Estimated by a model fitted to DFT

[ML-predicted r2SCAN+rVV10] cubic NdTe (100) on top of cubic Ar (111) (remark: this method failed a lab check: work of separation): work of separation = 0.14 J/m²
[ML-predicted r2SCAN+rVV10] Fm-3m NaBr(110) on P3221 CaIr2P2(10-10): work of separation = 0.56 J/m²
[ML-predicted r2SCAN+rVV10] P42/mnm RuO2(110) on I4/mcm Zr2Ni(110): work of separation = 5.63 J/m²
[ML-predicted r2SCAN+rVV10] hexagonal Cd (0001) on top of cubic CdTe (110) (remark: this method failed a lab check: work of separation): work of separation = 0.44 J/m²
[ML-predicted r2SCAN+rVV10] P63/mmc Zr(10-11) on C2/m Ni3Sn4(001): work of separation = 3.36 J/m²
[ML-predicted r2SCAN+rVV10] Ni(111) on W2B(101) (CuAl2 structure) (remark: this method has passed no lab check, and failed one on pairs that react): work of separation = 5.01 J/m²
[ML-predicted r2SCAN+rVV10] Im-3m Na(110) on Pm-3m Ti3AlC(110): work of separation = 1.33 J/m²
[ML-predicted r2SCAN+rVV10] P42/nmc ZrO2(001) on Ima2 Ca2Al2O5(110): work of separation = 1.51 J/m²
[ML-predicted r2SCAN+rVV10] rhombohedral RbLuO2 (0001) on top of tetragonal KN3 (100): work of separation = 0.31 J/m²
[ML-predicted r2SCAN+rVV10] tetragonal Nb4O5 (100) on top of tetragonal NiF2 (110) (remark: this method failed a lab check: work of separation): work of separation = 1.46 J/m²
[ML-predicted r2SCAN+rVV10] orthorhombic ZrSi2 (010) on top of rhombohedral Cr2O3 (01-12) (remark: this method failed a lab check: work of separation): work of separation = 2.8 J/m²
[ML-predicted r2SCAN+rVV10] cubic Yb (111) on top of cubic Bi2Ir2O7 (111): work of separation = 3.88 J/m²
[ML-predicted r2SCAN+rVV10] hexagonal AlN (10-10) on top of rhombohedral NaHF2 (01-12): work of separation = 1.6 J/m²
[ML-predicted r2SCAN+rVV10] tetragonal CuAu (101) on top of rhombohedral Ti8C5 (01-12): work of separation = 2.76 J/m²
[ML-predicted r2SCAN+rVV10] Fd-3m Ge(100) on F-43m GaP(100): work of separation = 1.63 J/m²
[ML-predicted r2SCAN+rVV10] tetragonal CuGaSe2 (110) on top of cubic PbSe (110): work of separation = 0.43 J/m²
[ML-predicted r2SCAN+rVV10] cubic ScRh3 (110) on top of cubic Ag (110): work of separation = 3.44 J/m²
[ML-predicted r2SCAN+rVV10] cubic Ac (110) on top of tetragonal TiAl (110): work of separation = 1.74 J/m²
[ML-predicted r2SCAN+rVV10] Fm-3m KCl(110) on F-43m CuI(110): work of separation = 0.47 J/m²
[ML-predicted r2SCAN+rVV10] orthorhombic Y3Ge5 (001) on top of cubic Au (100): work of separation = 2.58 J/m²
[ML-predicted r2SCAN+rVV10] P-6m2 ZrTe(10-11) on Fm-3m K2S(111) (remark: this method failed a lab check: work of separation): work of separation = 0.6 J/m²
[ML-predicted r2SCAN+rVV10] rhombohedral Sb (0001) on top of trigonal Li2CeP2 (0001) (remark: this method failed a lab check: work of separation): work of separation = 0.4 J/m²
[ML-predicted r2SCAN+rVV10] cubic SrTl (110) on top of rhombohedral PdCoO2 (0001): work of separation = 3.65 J/m²
[ML-predicted r2SCAN+rVV10] Fm-3m Pd(100) on I41md NbAs(101): work of separation = 3.73 J/m²
[ML-predicted r2SCAN+rVV10] orthorhombic ScGe (001) on top of cubic GaN (110) (remark: this method failed a lab check: work of separation): work of separation = 2.08 J/m²
[ML-predicted r2SCAN+rVV10] TiSi2 (010) (C49 type) covered by AgMg (110) (remark: this method has passed no lab check, and failed one on pairs that react): work of separation = 2.07 J/m²
[ML-predicted r2SCAN+rVV10] tetragonal LaOBr (001) on top of tetragonal AgGaS2 (101): work of separation = 0.23 J/m²
[ML-predicted r2SCAN+rVV10] orthorhombic SiS2 (010) on top of cubic AlAs (110): work of separation = 0.21 J/m²
[ML-predicted r2SCAN+rVV10] hexagonal Ti2InN (0001) on top of orthorhombic CaCl2 (100) (remark: this method failed a lab check: work of separation): work of separation = 1.14 J/m²
[ML-predicted r2SCAN+rVV10] trigonal Ag2F (01-11) on top of cubic InTe (110): work of separation = 1.14 J/m²
[ML-predicted r2SCAN+rVV10] tetragonal Ir3Si (110) on top of orthorhombic ZrSi2 (021): work of separation = 5.03 J/m²
[ML-predicted r2SCAN+rVV10] Pnma YScO3(001) on R-3m NaLuS2(10-14): work of separation = 1.07 J/m²